# Estimates from a network trained on simulations for known or invented materials (not simulated directly)

We ran ML-DFT (r2SCAN) on triclinic Nb₂Th₃BaO₁₂ in No. 1 and found that its incompressibility is 136 GPa.
When HfZrSe6 in Pm is calculated with ML-r²SCAN+rVV10, the incompressibility is 38.3 GPa.